A fitted model's guesses:

GaN channel with an amorphous Tm0.7Al0.3O1.5 dielectric | ML-r2SCAN with hybrid band edges (remark: a learned potential made the glass; this method failed a lab check; 4f levels left out) | CBO (Tm0.7Al0.3O1.5 minus GaN) 1.71 eV
In(TeO3)(OH) [P-1] | ML-r2SCAN meta-GGA | estimated VBM–CBM gap 3.85 eV
amorphous ZrO2 covered by Zr3Nb | ML-r2SCAN meta-GGA (remark: a learned potential made the glass) | rigid work of separation 4.14 J/m²
crystalline Ru3ReC4 on amorphous Al2O3 | ML-r2SCAN meta-GGA (remark: a learned potential made the glass; this method failed a lab check) | effective gate work function φ_m,eff 4.46 eV